Task: estimate the ML-r2SCAN+U result for Co3Cd2O8 (P-1, triclinic).
Answer: effective mass (holes) 3.15 m0

Q: What does ML-r2SCAN+rVV10 give for CsRbEu2Bi2 (P4mm)?
A: The effective mass (holes) is 38 m0.

Q: What does ML-DFT (r2SCAN) give for MoRaAtO6 (P312, trigonal)?
A: The effective mass (holes) is 3.7 m0.

Task: estimate the ML-HSE06 with spin-orbit coupling where it matters, averaged at 300 K, over all directions result for MgCaSbCl (R-3m, rhombohedral).
Answer: ⟨m_h*⟩ (HSE06) 0.67 m0

Task: estimate the ML-r2SCAN+U result for HfSr2PO6 (I4/mmm, tetragonal).
Answer: effective mass (holes) 1.57 m0

Task: estimate the ML-r2SCAN+rVV10 result for C24H20N2O10 (P1).
Answer: effective mass (holes) 9.7 m0

Q: What does ML-r2SCAN+rVV10, averaged at 300 K give for Li16Ti7MoI48 (P-31m)?
A: The mean hole effective mass m_h* is 1.78 m0.

Task: estimate the ML-DFT (r2SCAN) result for PdTiF6 (R-3).
Answer: effective mass (holes) 11.0 m0

Q: What does ML-r2SCAN+U+rVV10 give for VMnCl4 (Imma, orthorhombic)?
A: The effective mass (holes) is 12.4 m0.

Task: estimate the ML-DFT (r2SCAN) result for Cu9Nd9Li8PoSb14 (R-3, rhombohedral).
Answer: effective mass (holes) 0.46 m0

Q: What does ML-r2SCAN+rVV10 give for BaSrPBr (R3m)?
A: The effective mass (holes) is 5.1 m0.

Task: estimate the ML-r2SCAN+rVV10 result for CdLi2SiSe4 (P21, monoclinic).
Answer: effective mass (holes) 1.21 m0